Surrogate-model predictions

Calculations on cubic CuBr (110)/tetragonal Sr<sub>3</sub>Ti<sub>2</sub>O<sub>7</sub> (001) with ML-r2SCAN+rVV10 yield a work of separation per unit area of 0.6 J/m2.